According to ML-r2SCAN, HfV4Ga (space group Cmmm) has a small-sphere absorption in water over the 400–700 nm range of 10.9 μm²/μm³.
At the ML-r2SCAN level, Co1 Mg2 W1 (space group I-4m2, no. 119) shows a small-sphere absorption in water over the 400–700 nm range of 10.8 μm²/μm³.
According to ML-r2SCAN, Al1 Ca1 Rh1 (space group Pnma, no. 62) has a small-sphere absorption in water over the 400–700 nm range of 18.9 μm²/μm³.
According to ML-r2SCAN, B3 Cr5 (space group I4/mcm, no. 140) has a small-sphere absorption in water over the 400–700 nm range of 11.3 μm²/μm³.
According to ML-r2SCAN, YIr2Ge2 (space group P4/nmm) has a small-sphere absorption in water over the 400–700 nm range of 17.7 μm²/μm³.
According to ML-r2SCAN, In1 Mn5 Pd6 (space group Cmmm, no. 65) has a small-sphere absorption in water over the 400–700 nm range of 13.8 μm²/μm³.
According to ML-r2SCAN+U, barium nickelate (space group Pm-3m, no. 221) has a small-sphere absorption in water over the 400–700 nm range of 35.3 μm²/μm³.
According to ML-r2SCAN, Y20ZrTiSn6Te7 (space group P4/nmm) has a small-sphere absorption in water over the 400–700 nm range of 18.5 μm²/μm³.